* non-crystalline Al18.8Mg10.8Hf10.4O59.9: ML-r2SCAN+rVV10 (remark: a learned potential made the glass) mass density (ρ) 5.23 g/cc